Q: What does ML-GGA-PBEsol give for ZrWTi(211) surface (Imma)?
A: The E_surf is 2.36 J/m2.

Task: estimate the ML-r²SCAN result for Ti₂YAs₈(114) surface (Immm).
Answer: E_surf 0.69 J/m2